Estimates from a network trained on simulations for possibly hypothetical materials

platinum nickel silicide (Pt8Ni2Si) (C2/m)
functional: ML-r2SCAN meta-GGA
interband ε2 (0.5 eV): 136

Y in contact with CdZnTe2 (110)
functional: ML-r2SCAN with HSE06 band edges
remark: this method failed a lab check
hole barrier: 1.3 eV

MgMn2Ge2 (R-3)
functional: ML-r2SCAN meta-GGA
elastic constant (C13): 34 GPa

potassium thallium silicide (KTlSi) (P4/nmm)
functional: ML-r2SCAN meta-GGA
width of hyperbolic range: 0.32 eV

In3MoO6 (P-31c)
functional: ML-r2SCAN meta-GGA
size of the spin polarisation at Fermi level: 1 %

potassium iridium copper sulfide (K3Ir5Cu2S10) (Pnnm)
functional: ML-r2SCAN + spin-orbit coupling
valence spin splitting: 0.0 meV

olivine-type Mg2GeS4
functional: ML-r2SCAN meta-GGA
ionic permittivity: 4.2

YSrKGe8O9 (P4/mcc)
functional: ML-HSE06 hybrid DFT
predicted least direct gap: 1.9 eV

sodium palladium oxide (Na2PdO2) (Immm)
functional: ML-r2SCAN shifted to the HSE06 gap
refractive index at long wavelengths: 2.0

intermetallic NbCoNiZn (P4mm)
functional: ML-r2SCAN meta-GGA
interband ε2 (0.5 eV): 52

Sn2Ag3GaMn2Te8 (Fddd)
functional: ML-r2SCAN+rVV10
vibrational free energy (1000 K): -545 meV/atom

Al2GeSn5 (I4/mmm)
functional: ML-r2SCAN meta-GGA
unscreened plasma energy of free electrons: 8.7 eV